# Neural-network predictions for materials that may not exist (not first-principles results)

With ML-DFT-r2SCAN, we obtain for orthorhombic Mg3RhPt (No. 63) a Re(ε) at 633 nm of -8.2.

Calculations on trigonal Cr5Re24 (No. 157) with ML-DFT-r2SCAN yield a Re(ε) at 633 nm of 4.4.

Calculations on monoclinic KHf4S8 (No. 12) with ML-r²SCAN+rVV10 yield a Re(ε) at 633 nm of 6.2.

Calculations on tetragonal NbPd12Ag3 (No. 123) with ML-DFT-r2SCAN yield a Re(ε) at 633 nm of -10.7.

Calculations on rhombohedral SrRhPd2Ga4 (No. 166) with ML-DFT-r2SCAN yield a Re(ε) at 633 nm of -4.3.

With ML-DFT-r2SCAN, we obtain for BaIn2Co2 (P4/nmm) a Re(ε) at 633 nm of -4.1.

With ML-r²SCAN+rVV10, we obtain for monoclinic Cu3RhTe8 (No. 12) a Re(ε) at 633 nm of -14.5.

Calculations on tetragonal Ta2ZrPt (No. 123) with ML-DFT-r2SCAN yield a Re(ε) at 633 nm of -8.1.

Calculations on tetragonal MoFeRhPd (No. 123) with ML-DFT-r2SCAN yield a Re(ε) at 633 nm of -2.2.

Calculations on Hf2ZnPd2 (C2/m) with ML-DFT-r2SCAN yield a Re(ε) at 633 nm of -0.6.

Calculations on Ba2Ni3Sn28Sb7Ru7 (P312) with ML-DFT-r2SCAN yield a Re(ε) at 633 nm of 9.8.

With ML-DFT-r2SCAN, we obtain for orthorhombic V5Al3 (No. 63) a Re(ε) at 633 nm of 2.9.